## Ba8MoW3O20 (space group Pna21)
ML-HSE06 hybrid DFT results
predicted band gap: 3.93 eV

## a-Sn45Sb53S2 (at.%)
ML-r2SCAN with HSE06's shift results
remark: a learned potential made the glass; this method failed a lab check
predicted Tauc gap: 0.27 eV

## Cr3Co2SiN (space group Fd-3m), (100) surface
ML-DFT (PBEsol) results
surface energy: 3.19 J/m2

## CsYTe2 (space group #166), Te self-interstitial (Te_i)
ML-r2SCAN with HSE06 band edges results
remark: further charges may be stable
transition level above valence band (+1/0): 0.24 eV

## Ca2Cu(AsO4)2 (space group C2/m)
ML-HSE06, on the structure from r2SCAN results
electronic permittivity: 2.92

## Li2Cr2PaTe6 (space group #166)
ML-r2SCAN meta-GGA results
plasma frequency: 1.22 eV

## C20H10O4 (space group #2)
ML-r2SCAN+rVV10 results
hole mass: 5.0 m_e

## amorphous Si61Mg16P14Ag9 oxide
ML-r2SCAN with HSE06's shift results
remark: a learned potential made the glass; this method failed a lab check
predicted Tauc gap: 5.84 eV